Values estimated by a neural network for materials that may not exist (not first-principles results).

Formula & Space group & Case & Method & Remark & Result \\
\hline
strontium selenite & P2$_1$/m & substitutional Ce on the Sr site (CeSr), at the chemical potential limit most favorable to the defect & ML-r2SCAN with HSE06 band edges & further charges may be stable & E$_{form}$ (E$_F$ at midgap) 1.0 eV \\
WSi$_2$ (001) [I4/mmm]/Mg$_2$NF (001) [I4$_1$/amd] & - & - & ML-r2SCAN+rVV10 with HSE06 band edges & this method failed a lab check & Schottky barrier to the conduction band 1.2 eV \\
Ni$_{10}$V$_2$AlZr$_3$(0001) surface & R3 & - & ML-RPBE & - & RPBE ΔE$_{ads}$(*C) 1.9 eV \\
Ti$_3$Ba$_2$O$_8$ & C2/m & - & ML-r2SCAN+U and HSE06 & - & static dielectric constant 51 \\
TiMn$_7$Ca$_7$SrO$_{21}$ & Cmcm & - & ML-r2SCAN+U & - & ΔH$_f$ -2.7 eV/atom \\
Co$_2$CaNSi & Cmcm & - & ML-DFT-r2SCAN & - & shear elastic modulus 85 GPa \\
stack with a mixed oxide of boron (75%) and gadolinium (25%) between amorphous SiO$_2$ and amorphous HfO$_2$ & - & - & ML-DFT-r2SCAN & a learned potential made the glass; this method failed a lab check; the HfO2 is largely crystalline & Vth change -0.26 V \\
Ti$_2$Hf$_3$Sb$_3$(0001) surface & P6$_3$/mcm & - & ML-DFT-r2SCAN & - & workfunction 3.4 eV \\
Ba$_3$As$_2$O$_8$ (01-12) [R-3m] on top of BaSi$_2$O$_5$ (100) [Pnma] & - & - & ML-r2SCAN+rVV10 with HSE06 band edges & - & valence-band edge of the film above that of the substrate 0.1 eV \\
La$_6$Sr$_{21}$O$_{26}$(10-1) surface & P2$_1$ & - & ML-BEEF-vdW, on RPBE's structures & - & ΔE_CO* (BEEF-vdW) -1.1 eV \\
Al0.9375Ga0.0625As0.6875P0.3125/In0.1875Ga0.8125As0.9375Sb0.0625 on GaAs(001) & - & - & ML-HSE06 + SOC & this method failed a lab check & conduction-band edge of the second layer above that of the first layer -0.2 eV \\
RbCs$_3$B$_4$O$_8$ & P4/nmm & - & ML-DFT-HSE06 & - & predicted bandgap energy 5.4 eV \\
two-layer Ga$_5$P$_2$Te$_4$ & - & - & ML-r2SCAN+rVV10 & this method failed a lab check & ideal work of separation 0.29 J/m2 \\
MnTc2F12 & P-1 & (011) surface, from the bulk band edges & ML-r2SCAN+U+rVV10 & - & ionisation energy 8.5 eV \\
Zn$_2$CuPSe$_4$ & I-42m & - & ML-DFT-r2SCAN & - & average lattice thermal conductivity κ$_L$ at 300 K without isotope scattering (Boltzmann transport equation, r2SCAN) 5 W/m·K \\
amorphous Si$_{0.48}$La$_{0.42}$Zr$_{0.1}$O$_{1.79}$ & - & - & ML-DFT-r2SCAN & a learned potential made the glass & total dielectric constant (electronic + ionic) 14 \\